Estimates for ideal, clean interfaces

Compound & Theory & Remark & Result \\
\hline
Fm-3m ThN(100) on Pm-3m TlCl(100) & surrogate r2SCAN+rVV10 & this method failed a lab check: work of separation & work of separation (WoS) 0.59 J m⁻² \\
PdCu3(111) grown on Pr2O2S(0001) & surrogate r2SCAN+rVV10 & this method failed a lab check: work of separation & work of separation (WoS) 1.17 J m⁻² \\
Im-3m Nb(100) on I4/mmm Ba3In2O6(001) & surrogate r2SCAN+rVV10 & this method failed a lab check: work of separation & work of separation (WoS) 2 J m⁻² \\
V2Se9(110) grown on FeSe2(101) & surrogate r2SCAN+rVV10 & - & work of separation (WoS) 0.82 J m⁻² \\
Co2FeAl(100) grown on NdZn(100) & surrogate r2SCAN+rVV10 & - & work of separation (WoS) 3.46 J m⁻² \\
β-Co(111) grown on Sr(0001) & surrogate r2SCAN+rVV10 & - & work of separation (WoS) 2.2 J m⁻² \\
Pnma CoB(001) on R-3m RbLuS2(0001) & surrogate r2SCAN+rVV10 & this method failed a lab check: work of separation & work of separation (WoS) 0.48 J m⁻² \\
rhombohedral CuAlO2(01-12) grown on InGaO3(11-20) & surrogate r2SCAN+rVV10 & - & work of separation (WoS) 1.21 J m⁻² \\
TbTe(100) grown on Na(110) & surrogate r2SCAN+rVV10 & - & work of separation (WoS) 0.52 J m⁻² \\
Ba(110)/LaScO3(010) & surrogate r2SCAN+rVV10 & this method failed a lab check: a work of adhesion's change between two substrates & interfacial cleavage energy 1.27 J m⁻² \\
Ag(111) grown on Ta2GaC(0001) & surrogate r2SCAN+rVV10 & - & work of separation (WoS) 3.3 J m⁻² \\
Fm-3m PaAs(100) on P212121 BeO2H2(001) & surrogate r2SCAN+rVV10 & this method failed a lab check: work of separation & work of separation (WoS) 0.72 J m⁻² \\
In2S3(001) grown on SrTiO3(100) & surrogate r2SCAN+rVV10 & - & work of separation (WoS) 1.01 J m⁻² \\
monoclinic MoO2(010) grown on Na2HgO2(110) & surrogate r2SCAN+rVV10 & this method failed a lab check: work of separation & work of separation (WoS) 0.51 J m⁻² \\
TiN(100) grown on VNi3(112) & surrogate r2SCAN+rVV10 & - & work of separation (WoS) 2.63 J m⁻² \\
VP(10-10) grown on ScPtSb(100) & surrogate r2SCAN+rVV10 & this method failed a lab check: work of separation & work of separation (WoS) 2.13 J m⁻² \\
V3B2(110) grown on Cr(110) & surrogate r2SCAN+rVV10 & - & work of separation (WoS) 6.52 J m⁻² \\
Ni3Sn4(20-1) grown on CaAg(010) & surrogate r2SCAN+rVV10 & - & work of separation (WoS) 1.77 J m⁻² \\
LaMg(100) grown on AuI(001) & surrogate r2SCAN+rVV10 & this method failed a lab check: work of separation & work of separation (WoS) 2.35 J m⁻² \\
P4/mmm NbIr(100) on Pm-3m SrTiO3(100) & surrogate r2SCAN+rVV10 & this method failed a lab check: work of separation & work of separation (WoS) 2.7 J m⁻² \\
TaN(11-20) [P-62m] grown on HfN(100) & surrogate r2SCAN+rVV10 & - & work of separation (WoS) 2.94 J m⁻² \\
Hf2S(0001) grown on ScAl3N4(010) [wurtzite (11-20)] & surrogate r2SCAN+rVV10 & this method failed a lab check: work of separation & work of separation (WoS) 2.78 J m⁻² \\
Sn(101) grown on ScAl3(110) & surrogate r2SCAN+rVV10 & - & work of separation (WoS) 1.93 J m⁻² \\
SrCl2(111) grown on Mg4Ta2O9(0001) & surrogate r2SCAN+rVV10 & - & work of separation (WoS) 0.83 J m⁻² \\
V3Si(111) grown on TaP(001) & surrogate r2SCAN+rVV10 & - & work of separation (WoS) 5.21 J m⁻² \\
Pnnm FeSe2(010) on Pnma ScAlO3(100) & surrogate r2SCAN+rVV10 & - & work of separation (WoS) 1.06 J m⁻² \\
Pm-3m YB6(111) on Fm-3m NdSe(100) & surrogate r2SCAN+rVV10 & - & work of separation (WoS) 1.34 J m⁻² \\
IrO2(100) grown on Fe(100) & surrogate r2SCAN+rVV10 & - & work of separation (WoS) 3.65 J m⁻² \\
Cmcm YGe(111) on P63/mmc MoSe2(0001) & surrogate r2SCAN+rVV10 & this method failed a lab check: work of separation & work of separation (WoS) 0.57 J m⁻² \\
Fm-3m Rh2P(111) on P63/mmc InSe(0001) & surrogate r2SCAN+rVV10 & this method failed a lab check: work of separation & work of separation (WoS) 1.08 J m⁻² \\
Na(110) grown on La2Si2O7(001) & surrogate r2SCAN+rVV10 & this method failed a lab check: work of separation & work of separation (WoS) 0.9 J m⁻² \\
P6/mmm YB2(10-11) on Cmcm BaZnOS(010) & surrogate r2SCAN+rVV10 & this method failed a lab check: work of separation & work of separation (WoS) 0.89 J m⁻² \\